Neural-network predictions for possibly hypothetical materials.

ML-DFT-r2SCAN run on CoSi2 on AlGaAs2(001) finished: interface energy = 1.61 J/m²